Estimates, from a fitted model

For each compound: ML-estimated band gap [eV]; ML-estimated Debye temperature Θ_D [K]; ML-estimated rigidity modulus [gigapascals]; ML-estimated static dielectric constant; ML-estimated highest phonon frequency [cm⁻¹]
hexagonal Fe2W3O8 (space group #186): 1.13 381 62 14 790
Rb3InGe2TeSe8: 1.94 155 9.9 9 310
cadmium nitride: 0.41 279 41.5 19 470
Cs4HgN0.4S3.6HO0.5: 2.03 124 7.0 9 1267
Sr2NiSeS6: 1.36 274 22.8 12 453
Ba2CaO8P2: 7.11 408 41.2 13 1085
SrNb2P2O11: 3.46 459 48.9 23 1223
rhombohedral Ga0.98In0.02S (space group #166): 2.52 251 21.0 9 370
HfGeS3: 1.68 235 21.7 19 364
NdSi3N5: 4.24 666 102 13 1090
IrSbTe: 0.64 299 82 23 224
MnTl4As2S8: 1.78 156 10.2 20 426
Ni10O(PO4)6: 4.78 568 63 6.4 1116
Cd3P0.97As1.03: 0.21 206 24.1 24 275
P0.1Pt0.9As2: 0.60 353 84 27 342
NaPbC5O9: 3.63 296 16.4 9 1842
CsHoTe3O8: 3.47 230 21.4 17 784
orthorhombic Sr2YGaTe5 (space group #36): 1.18 188 17.2 15 222
Sn4.95Bi0.05O2: 0.83 196 18.9 32 359
Ca5Ta4TeO17: 4.04 430 66 29 914
Sc2TeO6: 4.26 607 88 16 781
Bi2Se0.04S2.96: 1.23 193 20.0 80 295
CsTa0.03Nb0.97WO6: 3.41 322 45.5 37 1043
Tb1.5Cs0.5S2.7: 2.26 240 27.1 14 344
RbCeSiS4: 2.87 236 15.7 10 570
AlZn2SnAsO8: 4.28 446 50 10 935
Cs3As0.8P0.2O3: 3.70 155 9.4 8 838
Ba2CoRe0.9Os0.1O6: 0.73 336 53 22 713
Ga1.7Sb0.3Te0.3: 0.70 222 24.8 23 211
MgP2O4: 6.08 469 32.7 5.8 1097
CsPbBr0.5Cl2.5: 2.84 143 8.5 26 161
MgPbO3: 2.64 407 67 13 597